Ba<sub>2</sub>Se<sub>5</sub>Te (Pmmn), neutral selenium monovacancy, in the selenium-rich limit by ML-r²SCAN → energy of formation 0.39 eV
CaAu10Ga2 (Fmmm), neutral Ga vacancy, Ga-rich by ML-r²SCAN → energy of formation 0.58 eV
GaO<sub>4</sub>Ta (C2/m), neutral gallium monovacancy, in the gallium-rich limit by ML-r²SCAN → energy of formation 9.60 eV
LaHfPt (P4/nmm), neutral Hf vacancy, Hf-rich by ML-r²SCAN → energy of formation 2.52 eV
Hf5N4 (R-3m), neutral N vacancy, N-rich by ML-r²SCAN → energy of formation 3.44 eV
HoPd6Cu6 (Immm), neutral point defect V_Pd, Pd-rich by ML-r²SCAN → energy of formation 1.39 eV
GaLa<sub>3</sub>Ni<sub>8</sub> (R3m), neutral gallium monovacancy, in the gallium-rich limit by ML-r²SCAN → energy of formation 1.03 eV
BaS (Fm-3m), neutral Ba vacancy, Ba-rich by ML-r²SCAN → energy of formation 7.82 eV
CuH<sub>10</sub>O<sub>16</sub>P<sub>4</sub> (P-1), neutral hydrogen monovacancy, in the hydrogen-rich limit by ML-r2SCAN+U → energy of formation 2.63 eV
CLa<sub>8</sub>N<sub>3</sub>O<sub>4</sub> (R-3m), neutral oxygen monovacancy, in the oxygen-rich limit by ML-r²SCAN → energy of formation 6.56 eV
O<sub>5</sub>Pa<sub>2</sub> (P2<sub>1</sub>), neutral oxygen monovacancy, in the oxygen-rich limit by ML-r²SCAN → energy of formation 5.29 eV
K2Sc2MnS5 (Fmmm), neutral Mn vacancy, Mn-rich by ML-r²SCAN → energy of formation 2.66 eV